amorphous Si60Mn40 oxynitride with 38% N was studied in ML-DFT (r2SCAN) (remark: a learned potential made the glass), where its static relative permittivity ε_r equals 9.5.

Within ML-HSE06 + SOC, In0.625Al0.375As0.625Sb0.375/In0.75Al0.25As0.4375P0.5625 on GaSb(001) (remark: this method failed a lab check) is found to have a valence-band offset (In0.625Al0.375As0.625Sb0.375 minus In0.75Al0.25As0.4375P0.5625) of 0.31 eV.